# Learned estimates of DFT results for known or invented materials

Q: What does ML-DFT-r2SCAN give for Mg4Zn7Co14PtW7 (No. 129) (remark: without LO-TO splitting)?
A: The ω_max(Γ) is 335 cm⁻¹.

Task: estimate the ML-DFT-HSE06 result for the (100) surface of ZrAuY (F-43m) (from the bulk band edges).
Answer: ionisation energy 4.08 eV

Task: estimate the ML-r²SCAN+rVV10 with HSE06 band edges result for cubic Pd3Sn(100) deposited on orthorhombic SrSnO3(001) (remark: this method failed a lab check).
Answer: electron injection barrier 0.61 eV

Q: What does ML-DFT-r2SCAN give for YAg6Al2 (No. 123)?
A: The shear modulus of elasticity is 27.3 GPa.

Q: What does ML-DFT-HSE06 give for Rb2TlNd3Te6 (No. 12) (remark: 4f levels left out)?
A: The estimated bandgap energy is 1.67 eV.

Q: What does ML-r²SCAN with hybrid band edges give for the a-Si0.6Dy0.4O1.8–GaN interface (remark: a learned potential made the glass; this method failed a lab check; 4f levels left out)?
A: The electron barrier height is 3.05 eV.

Q: What does ML-DFT-r2SCAN give for Ga5P3Te3 (Cm)?
A: The effective mass of electrons is 0.266 m0.

Task: estimate the ML-r²SCAN with hybrid band edges result for the a-Nb0.8N0.2O2.5–GaN interface (remark: a learned potential made the glass; this method failed a lab check).
Answer: electron barrier height 0.76 eV